Surrogate-model predictions

Crystal, Symmetry, Case, Method, Remark, Result
beta-gallium oxide, C2/m, (Cl_O + Mo_Ga) complex, ML-HSE06, shallow levels aren't counted, trap depth Ec − Et (+2/+3) 2.59 eV
alpha-quartz SiO2, P3221, Cd on Si's site next to Cu on Si's site, ML-estimated HSE06, shallow levels aren't counted, trap depth Ec − Et (-1/0) 5.92 eV